Calculated results with some random noise added

At the approximate HSE06 level, the Zr_Y-H_i pair in bixbyite Y2O3 shows a binding energy for Zr_Y(-1) + H_i(-1) → Zr_Y–H_i(-2) of 0.01 eV. At the approximate HSE06 level, chlorine at a selenium site paired with a hydrogen interstitial in zinc-blende ZnSe (F-43m) shows a binding energy (positive if they attract) (Fermi level at mid-gap) of 0.1 eV. At the approximate HSE06 level, Y substituting for Hf in the first coordination shell of a single Y atom replacing Hf in HfO2 (Pca21) (remark: the host may rearrange around Y_Hf–Y_Hf(+1); the host may rearrange around Y_Hf(+1)) shows an energy lowering upon pairing, Y_Hf(0) + Y_Hf(+1) → Y_Hf–Y_Hf(+1) of 0.01 eV. At the approximate HSE06 level, interstitial hydrogen beside fluorine replacing an oxygen atom in quartz-type GeO2 shows a pair binding energy at total charge 0 of 1.63 eV. According to approximate HSE06, N in place of one As atom next to a missing As atom in zinc-blende GaAs (F-43m) (remark: N_As–v_As can rearrange into a lower defect; v_As can rearrange into a lower defect) has a binding energy for all-neutral constituents of 0.19 eV. At the approximate HSE06 level, a missing Al atom beside a Mg_Al substitution in sapphire (Al2O3) (remark: Mg_Al–v_Al can rearrange into a lower defect; v_Al can rearrange into a lower defect) shows a binding energy associated with Mg_Al(-1) + v_Al(-2) → Mg_Al–v_Al(-3) of -0.24 eV. At the approximate HSE06 level, the Al_In-C_O complex in bixbyite In2O3 (Ia-3) (remark: Al_In–C_O(+6) may not be converged; C_O(+6) may not be converged) shows an equilibrium binding energy at the host's own trapped hole's level of 1.1 eV. According to approximate HSE06, C on Ge's site next to In on Ge's site in germanium has a binding energy, neutral complex from neutral partners of 0.35 eV. At the approximate HSE06 level, the nearest-neighbour pair of a single Mg atom replacing Sc and the Mg-on-Sc substitution in cubic Sc2O3 (Ia-3) shows a binding energy (positive if they attract) (Fermi level at the conduction band's bottom) of -0.43 eV. At the approximate HSE06 level, the C_N-O_N complex in bulk hexagonal BN shows a binding energy (positive if they attract) (between neutral defects) of 3.62 eV. At the approximate HSE06 level, substitutional Ga on the Al site next to the V_Al defect in 2H-AlN (remark: Ga_Al–v_Al can rearrange into a lower defect; v_Al can rearrange into a lower defect) shows a complex binding energy, Ga_Al(0) + v_Al(+1) → Ga_Al–v_Al(+1) of 0.05 eV. According to approximate HSE06, Al on Zr's site next to Hf on Zr's site in monoclinic ZrO2 has a fixed-charge binding energy (q = -1) of -0.14 eV. At the approximate HSE06 level, niobium on the titanium site next to a V_Ti vacancy in antiferrodistortive SrTiO3 (remark: sensitive to the host's soft mode; the perfect host can distort, which the reference lacks; the host may rearrange around Nb_Ti–v_Ti(0); Nb_Ti–v_Ti can rearrange into a lower defect; the host may rearrange around v_Ti(0); v_Ti can rearrange into a lower defect) shows a binding energy, neutral complex from neutral partners of 1.56 eV. According to approximate HSE06, B on Be's site next to F on O's site in wurtzite BeO (P63mc) (remark: B_Be–F_O can rearrange into a lower defect) has an equilibrium binding energy at the valence band's top of -0.95 eV. At the approximate HSE06 level, the C_i defect as a nearest neighbour of the S_Si substitutional defect in silicon (remark: S_Si–C_i(0) can rearrange into a lower defect; S_Si–C_i(0) has rearranged away from the named sites; S_Si–C_i can rearrange into a lower defect) shows a pair binding energy at total charge 0 of 2.88 eV. According to approximate HSE06, N substituting for O next to Na substituting for Sn in alpha-SnO has a Fermi-level-dependent binding energy at the conduction band's bottom of -0.53 eV. According to approximate HSE06, a vacancy of Si next to interstitial H in SiGe, ordered as zinc blende (the real alloy is random) has an energy released by the reaction v_Si(-1) + H_i(+1) → v_Si–H_i(0) of 1.77 eV. According to approximate HSE06, interstitial C immediately neighbouring substitutional B on the C site in cubic diamond (C) has a binding energy (positive if they attract) (between neutral defects) of 2.84 eV. According to approximate HSE06, N at a site normally held by O and Ga occupying one Hf site side by side in HfZrO4 (Pc) (an ordered alloy) has a binding energy for E_F pinned at mid-gap of 0.19 eV. According to approximate HSE06, the O-on-N substitution directly beside substitutional B on the Si site in β-Si3N4 (remark: the host may rearrange around O_N(-1)) has a charge-conserving binding energy for B_Si(-1) + O_N(-1) → B_Si–O_N(-2) of -0.09 eV. At the approximate HSE06 level, N on O's site next to interstitial H in rutile SnO2 (P42/mnm) (remark: N_O–H_i(+5) may not be converged; the host may rearrange around N_O–H_i(+5); N_O(+4) may not be converged; the host may rearrange around N_O(+4)) shows a reaction energy gain for N_O(+4) + H_i(+1) → N_O–H_i(+5) of -1.48 eV. According to approximate HSE06, the nearest-neighbour configuration of substitutional C on the N site and one C atom in place of a host N atom in sinoite (Si2N2O) has a binding energy (attraction positive) for C_N(-1) + C_N(0) → C_N–C_N(-1) of 0.32 eV. According to approximate HSE06, the S_O-V_Zn pair in wurtzite ZnO (remark: S_O–v_Zn can rearrange into a lower defect) has a binding energy (attraction positive) for S_O(0) + v_Zn(0) → S_O–v_Zn(0) of 2.26 eV. At the approximate HSE06 level, the nearest-neighbour configuration of the Be-on-Si substitution and Sc substituting for Si in 4H-SiC (remark: Be_Si–Sc_Si can rearrange into a lower defect) shows an energy gain upon Be_Si(-2) + Sc_Si(-1) → Be_Si–Sc_Si(-3) of -0.8 eV. According to approximate HSE06, substitutional O on the Se site next to O substituting for Se in 2H-WSe2 (P63/mmc) has a binding energy (positive if they attract) (Fermi level at the conduction band's bottom) of -0.05 eV. According to approximate HSE06, the nearest-neighbour configuration of the Mg-on-In substitution and a single Mg atom replacing In in zinc-blende InP (remark: the host may rearrange around Mg_In–Mg_In(0)) has a reaction energy gain for Mg_In(-1) + Mg_In(-1) + 2 h⁺ → Mg_In–Mg_In(0) of -0.42 eV.